crystal; space group; system; functional; remark; result
In2CO; Fd-3m, No. 227; -; ML-HSE06; -; predicted band gap 0.5 eV
KNbO3/PbTiO3 on NaNbO3(001); -; -; an ML model of a dielectric-dependent hybrid with spin–orbit coupling; this method failed a lab check; VBM of KNbO3 relative to PbTiO3 -1.2 eV
Ru7Rh24Pd; Pm-3m, No. 221; -; ML-r2SCAN; -; shear modulus μ 170 GPa
NiFeO2; P-421m, No. 113; -; ML-GW (G₀W₀@r2SCAN); -; predicted band gap 1.1 eV
Ga2AsSb(001)–HfGe interface; -; -; ML-r2SCAN with HSE06 band edges; this method failed a lab check; Schottky barrier to the conduction band 0.1 eV
Ga impurity in Ti at T = 600 K; -; -; ML-r2SCAN; -; Gibbs energy of GB segregation -0.2 eV
amorphous Ta0.52Hf0.48O1.876N0.256; -; -; ML-r2SCAN with HSE06's shift; "a learned potential made the glass; this method failed a lab check"; predicted optical band gap (Tauc) 4.0 eV
Ge7Sn/terbium tantalate interface; -; -; ML-r2SCAN with hybrid band edges; "a learned potential made the glass; this method failed a lab check; 4f levels left out"; CBM of TbTaO4 relative to Ge7Sn 2.7 eV
LiGaTi2O6; P-31m, No. 162; at 300 kelvin; ML-r2SCAN; -; isotopically pure lattice thermal conductivity 4 W/mK
MoAl5 on Si(110); -; -; ML-r2SCAN; -; interface energy E_int 1.1 J/m^2
Ga2TeSe2; I41md, No. 109; I_Te defect; ML-HSE06; further charges may be stable; ε(+/0) − Ev 1.7 eV
3C-SiC(100)–La2Ni3 interface; -; -; ML-r2SCAN with HSE06 band edges; this method failed a lab check; Schottky barrier to the conduction band 0.5 eV